Estimates from a network trained on simulations for materials that may not exist:

[ML-r2SCAN+rVV10] LaRh(010) [Cmcm]/SrSb2O6(10-11) [P-31m] interface (remark: this method failed a lab check): separation work = 2.56 J m-2